# Predictions of a model fitted to DFT (not calculations)

Compound	Symmetry	Functional	Bulk modulus [GPa]
Ti<sub>6</sub>Zn<sub>2</sub>S<sub>3</sub>N<sub>18</sub>O<sub>8</sub>	P2<sub>1</sub>/c	ML-r²SCAN+rVV10	71
NpB<sub>4</sub>	P4/mbm	ML-r2SCAN meta-GGA	191
BaMgSnTe<sub>4</sub>	R-3	ML-r²SCAN+rVV10	24.0
BiInSn<sub>2</sub>Te<sub>4</sub>	I-4m2	ML-r²SCAN+rVV10	42.9
CrRu6Al5	Cmmm	ML-r2SCAN meta-GGA	228
ScTi<sub>4</sub>Mn<sub>2</sub>	I4/mmm	ML-GGA-PBEsol	127
CrMn<sub>4</sub>Ga	C2/m	ML-r2SCAN meta-GGA	79
Mn<sub>2</sub>AlCr<sub>3</sub>S<sub>8</sub>	R-3m	ML-r2SCAN meta-GGA	90
NaHgMg2InTe5	P212121	ML-r²SCAN+rVV10	32.1
Nb<sub>3</sub>Re	Immm	ML-GGA-PBEsol	230
Al<sub>2</sub>In<sub>6</sub>Ga<sub>6</sub>Ag<sub>9</sub>Sb<sub>2</sub>Rh<sub>3</sub>	P-6m2	ML-r2SCAN meta-GGA	89
SrVGeO5	R3m	ML-r²SCAN+U	143
Rb<sub>5</sub>SnP<sub>3</sub>	Pnma	ML-r2SCAN meta-GGA	17.4
RhPtBi<sub>2</sub>	Pm	ML-r2SCAN meta-GGA	115
HfGeSe<sub>3</sub>	R3m	ML-r2SCAN meta-GGA	23.0
Ca6SbPCl3O3	I4mm	ML-r2SCAN meta-GGA	48.8
CaIn2BiB2Se12	P1	ML-r²SCAN+rVV10	25.0
Pt4Si	C2/c	ML-r2SCAN meta-GGA	233
LiC<sub>5</sub>H<sub>3</sub>O<sub>2</sub>N<sub>4</sub>·2H<sub>2</sub>O	P1	ML-r²SCAN+rVV10	26.2
LaCu<sub>2</sub>Sc<sub>3</sub>	P6/mmm	ML-r2SCAN meta-GGA	65
C17H16O2	P-1	ML-r²SCAN+rVV10	12.0
Ti<sub>2</sub>Fe<sub>2</sub>Co<sub>2</sub>InAu	P-4m2	ML-r2SCAN meta-GGA	141
Ta<sub>4</sub>CoMo<sub>5</sub>	P2/m	ML-r2SCAN meta-GGA	237
Ni<sub>2</sub>Fe<sub>3</sub>Sb(VO<sub>4</sub>)<sub>6</sub>	P1	ML-r²SCAN+U	121
ScTa3(PO4)6	P42/mbc	ML-r2SCAN meta-GGA	89
YGaAlF7	Cc	ML-r²SCAN+D4	29.8
La<sub>2</sub>PbKTe	R3m	ML-r²SCAN+rVV10	31.9
MnIr2Ga8	C2/m	ML-r2SCAN meta-GGA	105
Hf3Ga2Cu2	Cmmm	ML-r2SCAN meta-GGA	135
Ni5S4	I-42m	ML-r2SCAN meta-GGA	118
ZrTaC	Pmmn	ML-r2SCAN meta-GGA	180
CaCd8Si3N10	R-3m	ML-r2SCAN meta-GGA	136